Surrogate-model predictions

ML-estimated HSE06 predicts that the Mg_Ga substitutional defect immediately neighbouring an extra Fe atom between lattice sites in wurtzite GaN (space group P63mc) has a complex binding energy for total charge +2 of 2 eV. ML-HSE06 gives the Be_Al-V_O pair in alpha-Al2O3 (space group R-3c) a complex binding energy, Be_Al(-1) + v_O(0) → Be_Al–v_O(-1) of 0.14 eV. ML-predicted HSE06 predicts that the H interstitial as a nearest neighbour of substitutional Ga on the Zn site in InGaZnO4 (space group P2/m) (an ordered alloy) has a binding energy of the complex formed via Ga_Zn(+1) + H_i(+1) → Ga_Zn–H_i(+2) of -0.49 eV. ML-HSE06 gives a single Mn atom replacing Al paired with a single Y atom replacing Al at nearest-neighbour distance in w-AlN a Fermi-level-dependent binding energy at the valence band's top of 0.05 eV. ML-HSE06 gives the P-on-W substitution directly beside In occupying one W site in bulk 2H-WSe2 an energy gain upon In_W(-1) + P_W(+1) → In_W–P_W(0) of 0.68 eV. estimated HSE06 gives P occupying one O site as a nearest neighbour of a single N interstitial in monoclinic HfO2 an energy gain upon P_O(+3) + N_i(+1) → P_O–N_i(+4) of 2.66 eV. ML-HSE06 predicts that a carbon atom at an interstitial site beside substitutional phosphorus on the arsenic sublattice in cubic BAs (space group F-43m) has a defect-pair binding energy for P_As(0) + C_i(+2) → P_As–C_i(+2) of 0.53 eV. surrogate HSE06 gives P substituting for Ti adjacent to Ga substituting for O in rutile TiO2 (remark: shallow levels aren't counted) a ε(+4/+2) referenced to the valence band edge of 2.25 eV. ML-estimated HSE06 gives the first-neighbour pair formed by one Si atom in place of a host Ca atom and Zn at a site normally held by Ca in CaF2 (space group Fm-3m) (remark: shallow levels aren't counted) a (-2/-4) level measured from the valence band maximum of 9.11 eV. ML-estimated HSE06 gives Bi_C + V_C complex, q = +1 in 4H-SiC a migration enthalpy of 5.76 eV. estimated HSE06 predicts that As substituting for O and one F atom in an interstitial position side by side in wurtzite ZnO has a neutral binding energy of 1.83 eV. surrogate HSE06 predicts that a complex of K substituting for Zr and Mg in place of one Hf atom in HfZrO4 (space group Pc) (an ordered alloy) has a binding energy with pair and constituents neutral of 1.78 eV. surrogate HSE06 predicts that a complex of I substituting for O and a H atom at an interstitial site in hexagonal La2O3 has a binding energy (positive if they attract) (I_O(+5) + H_i(+1) → I_O–H_i(+6)) of -0.32 eV. surrogate HSE06 gives an extra Cu atom between lattice sites with Be on the Ga sublattice as its nearest neighbour in CuAu-type InGaAs2 (an ordered alloy) a binding energy (Fermi level at the conduction band's bottom) of 0.48 eV. surrogate HSE06 gives migration of interstitial F in ZnS (space group F-43m) (zinc-blende, charge +1) a migration energy of 1.81 eV. ML-HSE06 predicts that a nearest-neighbor pair of a Na interstitial and Ca substituting for Si in diamond cubic Si has an energy lowering upon pairing, Ca_Si(0) + Na_i(+1) → Ca_Si–Na_i(+1) of 0.56 eV. surrogate r2SCAN gives interstitial Pd atoms carrying total charge +2 in diamond a migration barrier of 3.61 eV. estimated HSE06 predicts that C at a B site paired with Cl replacing a N atom in bulk hexagonal BN has a binding energy for all-neutral constituents of 1.85 eV. ML-predicted HSE06 predicts that the Na interstitial adjacent to F at a site normally held by O in α-quartz SiO2 (space group P3221) (remark: shallow levels aren't counted) has a position of the +2/0 level above the VBM of 3.79 eV. ML-estimated HSE06 gives a nearest-neighbor pair of a copper atom at an interstitial site and lithium on the gallium site in zinc-blende GaP an equilibrium binding energy at the conduction band's bottom of 0.79 eV. ML-estimated HSE06 predicts that the F-on-O substitution paired with the Lu_Ti substitutional defect at nearest-neighbour distance in antiferrodistortive SrTiO3 has a binding energy evaluated at mid-gap of -0.04 eV. estimated HSE06 predicts that substitutional Lu on the Mg sublattice next to Ti in place of one Mg atom in rock-salt MgO (remark: shallow levels aren't counted) has a +3/+2 ionization level above the VBM of 2.61 eV. ML-predicted HSE06 predicts that a complex of tin at a scandium site and a lithium interstitial in bixbyite Sc2O3 (remark: shallow levels aren't counted) has a transition level above valence band (0/-2) of 5.56 eV. estimated HSE06 predicts that Cr interstitial with charge +3 in orthorhombic YF3 has a migration energy of 1.81 eV. ML-HSE06 predicts that the Ni_Si-H_i complex in SiGe, ordered as zinc blende (the real alloy is random) has a binding energy (positive if they attract) (between neutral defects) of 1.39 eV. estimated HSE06 predicts that an extra C atom between lattice sites in the first coordination shell of the Na_i defect in monoclinic ZrO2 (space group P21/c) (remark: shallow levels aren't counted) has a ε(+1/-1) referenced to the valence band edge of 3.33 eV. estimated HSE06 gives Ga in place of one Hf atom paired with substitutional Y on the Hf sublattice in HfSiO4 (space group I41/amd) a stabilization energy of the pair in Ga_Hf(+1) + Y_Hf(0) → Ga_Hf–Y_Hf(+1) of 0.59 eV. estimated r2SCAN gives Se_W–V_W pair in bcc W an energy barrier for diffusion (excluding formation) of 2.16 eV. estimated r2SCAN predicts that Fe interstitial with charge 0 in ZnTe (space group F-43m) (zinc-blende) has a migration barrier of 0.41 eV. estimated r2SCAN gives interstitial barium diffusion in WS2 (space group P63/mmc) (bulk 2H, charge +2) a migration barrier of 1.5 eV. ML-HSE06 gives Cd substituting for In next to Ga replacing a P atom in zinc-blende InP a binding energy with the Fermi level at the conduction band's bottom of -0.47 eV. estimated HSE06 predicts that one La atom in place of a host Be atom immediately neighbouring Sr at a site normally held by Be in wurtzite BeO (remark: shallow levels aren't counted) has a +2/+1 level, VBM-referenced of 0.63 eV.